Al-terminated Ti2AlC(0001) (211 MAX type) with a Sb(0001) overlayer by ML-r2SCAN+rVV10 (remark: this method failed a lab check) -> work of separation 0.81 J/m²
WC-terminated W2C(110) (ζ-Fe2N type) with a Zn(0001) overlayer by ML-r2SCAN+rVV10 (remark: this method failed a lab check) -> work of separation 2.66 J/m²
BaF2(111) (fluorite type) with a W(110) overlayer by ML-r2SCAN+rVV10 (remark: this method failed a lab check) -> work of separation 0.69 J/m²
MgO(110) (rock salt type) with a Mo(110) overlayer by ML-r2SCAN+rVV10 (remark: this method failed a lab check) -> work of separation 2.23 J/m²
PbO(001) (litharge type) with a Zr(0001) overlayer by ML-r2SCAN+rVV10 (remark: this method failed a lab check) -> work of separation 1.10 J/m²
BaO(110) (rock salt type) with a Ca(001) overlayer by ML-r2SCAN+rVV10 (remark: this method failed a lab check) -> work of separation 1.21 J/m²
Pd(111) on GeO2(110) (rutile structure) by ML-r2SCAN+rVV10 (remark: this method failed a lab check) -> work of separation 1.22 J/m²
Mo2N(001) (anti-anatase type) with a Ru(0001) overlayer by ML-r2SCAN+rVV10 (remark: this method failed a lab check) -> work of separation 4.22 J/m²
GeO2(0001) (quartz structure) with a Sr(001) overlayer by ML-r2SCAN+rVV10 (remark: this method failed a lab check) -> work of separation 2.17 J/m²
In2O3(11−20) (corundum structure) with a Re(0001) overlayer by ML-r2SCAN+rVV10 (remark: this method failed a lab check) -> work of separation 2.44 J/m²
PbF2(110) (fluorite type) with a Nb(110) overlayer by ML-r2SCAN+rVV10 (remark: this method failed a lab check) -> work of separation 1.54 J/m²
La(001) on Ti2N(101) (anti-rutile structure) by ML-r2SCAN+rVV10 (remark: this method failed a lab check) -> work of separation 2.49 J/m²
Si2N2O(110) (sinoite type) with a Pt(001) overlayer by ML-r2SCAN+rVV10 (remark: this method failed a lab check) -> work of separation 2.11 J/m²
TiSi2(010) (C49 structure) with a Cu(111) overlayer by ML-r2SCAN+rVV10 (remark: this method failed a lab check) -> work of separation 3.05 J/m²
TiSi-terminated Ti5Si3(10−11) (Mn5Si3 type) with a Rh(111) overlayer by ML-r2SCAN+rVV10 (remark: this method failed a lab check) -> work of separation 4.99 J/m²
MoN-terminated MoN(11−20) (δ-MoN type) with a Co(0001) overlayer by ML-r2SCAN+rVV10 (remark: this method failed a lab check) -> work of separation 3.61 J/m²
TaC(110) (rock salt type) with a Sn(100) overlayer by ML-r2SCAN+rVV10 (remark: this method failed a lab check) -> work of separation 2.50 J/m²
TaN(110) (rock salt structure) with a CuPd(110) overlayer by ML-r2SCAN+rVV10 (remark: this method failed a lab check) -> work of separation 3.79 J/m²
AlF3(10−10) (rhombohedral trifluoride type) with a Ti(0001) overlayer by ML-r2SCAN+rVV10 (remark: this method failed a lab check) -> work of separation 1.45 J/m²
K(110) on V2O5(001) (shcherbinaite structure) by ML-r2SCAN+rVV10 (remark: this method failed a lab check) -> work of separation 1.95 J/m²
LaGaO3(100) (orthorhombic perovskite type) with a Cu3Au(111) overlayer by ML-r2SCAN+rVV10 (remark: this method failed a lab check) -> work of separation 1.11 J/m²
MoSi-terminated Mo5Si3(110) (W5Si3 type) with a Zn(0001) overlayer by ML-r2SCAN+rVV10 (remark: this method failed a lab check) -> work of separation 2.65 J/m²
MgAl2O4(001) (spinel type) with a Pt3Sn(111) overlayer by ML-r2SCAN+rVV10 (remark: this method failed a lab check) -> work of separation 0.76 J/m²
Bi(0001) on Pt2Si(112) (ThH2 structure) by ML-r2SCAN+rVV10 (remark: this method failed a lab check) -> work of separation 1.22 J/m²
Sr(111) on TiO2-ended BaTiO3(001) (cubic perovskite structure) by ML-r2SCAN+rVV10 (remark: this method failed a lab check) -> work of separation 2.21 J/m²
AlF3(01−12) (rhombohedral trifluoride type) with a Ni(001) overlayer by ML-r2SCAN+rVV10 (remark: this method failed a lab check) -> work of separation 0.55 J/m²
ZnF2(110) (rutile type) with a Pd(001) overlayer by ML-r2SCAN+rVV10 (remark: this method failed a lab check) -> work of separation 0.78 J/m²
ZnAl2O4(001) (spinel type) with an Os(0001) overlayer by ML-r2SCAN+rVV10 (remark: this method failed a lab check) -> work of separation 1.09 J/m²
W(110) on NbN(110) (rock salt structure) by ML-r2SCAN+rVV10 (remark: this method failed a lab check) -> work of separation 4.43 J/m²
MgSiN2(100) (β-NaFeO2 type) with an Al(001) overlayer by ML-r2SCAN+rVV10 (remark: this method failed a lab check) -> work of separation 2.04 J/m²
V-terminated VB2(0001) (aluminium diboride type) with a Mg(0001) overlayer by ML-r2SCAN+rVV10 (remark: this method failed a lab check) -> work of separation 2.85 J/m²
Ba(110) on TeO2(101) (paratellurite structure) by ML-r2SCAN+rVV10 (remark: this method failed a lab check) -> work of separation 3.26 J/m²